Rough figures, taken from calculations and perturbed at random

HfO2 (space group Pca21), Al on Hf's site next to a vacancy of O
functional: approximate HSE06
association energy (positive means attraction) for (Al_Hf-V_O)^-1 from Al_Hf^-1 + V_O^0: 0.06 eV